Approximate values: calculated results with some random noise added.

Property: segregation energy (from the interior of GaSb); system: substitutional Mg on the Ga site at the InAs/GaSb(001) interface (at a coverage of 1.33 × 10¹⁴ atoms cm⁻²); approximate r²SCAN value: -0.1 eV.
What does approximate r²SCAN give for the segregation energy (from the interior of AlN) of In in place of Al or Ga at the interface of AlN on GaN(0001) (2.85×10¹⁴ per cm²)? about -0.03 eV.
Approximate r²SCAN puts the segregation energy (from the interior of Al0.25Ga0.75N) for boron substituted for aluminum or gallium at the interface between Al0.25Ga0.75N and the GaN(0001) substrate (at a coverage of 2.85 × 10¹⁴ atoms cm⁻²) at about -0.01 eV.
Q: What is the approximate r²SCAN segregation energy (from the interior of AlN) for interstitial H at the AlN/GaN(0001) interface (at a coverage of 2.85 × 10¹⁴ atoms cm⁻²)? A: about 0.01 eV.
As for N in place of Ge or Si at the interface of Ge on Si(110) (1.59×10¹⁴ per cm²) (remark: another sort of site lies lower), the segregation energy (from the interior of Si) with approximate r²SCAN comes out at about -0.19 eV.
Question: For tin substituted for gallium or indium at the interface between In0.5Ga0.5P and the GaAs(001) substrate (at a coverage of 0.78 × 10¹⁴ atoms cm⁻²), what is the segregation energy (from the interior of GaAs) in approximate r²SCAN? Answer: 0.01 eV.
Turning to interstitial fluorine at the interface of GaP grown on (001)-oriented silicon (at a coverage of 1.69 × 10¹⁴ atoms cm⁻²), the approximate HSE06 segregation energy (from the interior of GaP) amounts to about -0.60 eV.
